Surrogate-model predictions

Calculations on P on Hf's site next to a vacancy of O in monoclinic HfO2 (P21/c) with ML-DFT-HSE06 yield a binding energy (positive if they attract) (P_Hf(-3) + v_O(0) → P_Hf–v_O(-3)) of 1.57 eV.
With estimated DFT-r2SCAN, we obtain for diffusion of O-site Te via O vacancies in monoclinic zirconium dioxide (P2₁/c, monoclinic) (doubly negative) a migration barrier of 3.29 eV.